Surrogate-model predictions

At the ML-estimated HSE06 level, a complex of one Ge atom in place of a host Si atom and an interstitial F atom at nearest-neighbour separation in 3C-SiC (space group F-43m) shows a binding energy when E_F lies at the conduction band's bottom of -0.02 eV.

At the ML-estimated HSE06 level, a complex of In substituting for Hf and substitutional Y on the Hf sublattice in monoclinic HfO2 (space group P21/c) (remark: shallow levels aren't counted) shows a ε(0/-2) referenced to the valence band edge of 1.13 eV.